Values estimated by a neural network for real and hypothetical materials (not simulated directly):

amorphous As oxynitride with 17% N
functional: ML-HSE06
remark: a learned potential made the glass
predicted electronic gap counting tail states: 3.5 eV

zinc telluride (ZnTe), Te-site Sb (SbTe)
functional: ML-r2SCAN+rVV10 with HSE06 band edges
remark: further charges may be stable
(0/1-) charge transition level above the VBM: 0.3 eV

ScSn2 on InAlAs2 (001)
functional: ML-r²SCAN
γ_int: 0.0 J/m^2

amorphous Y0.55Zr0.24Ta0.21O1.83
functional: ML-r2SCAN+rVV10
remark: a learned potential made the glass
mass density ρ_m: 6.1 g/cc

cadmium(II) telluride (CdTe) (F-43m), native Cd interstitial (Cd(i))
functional: ML-HSE06
remark: further charges may be stable
(1+/0) charge transition level above the VBM: 1.4 eV

NbRh2Pt6 (P42/mnm)
functional: ML-r²SCAN
shear modulus μ: 104 GPa

Gd3Si5 on InGaAs2 (001)
functional: ML-r²SCAN
γ_int: -0.1 J/m^2

BaTlO2Br (P21/m)
functional: ML-r2SCAN+rVV10
hole effective mass m_h*: 3 m0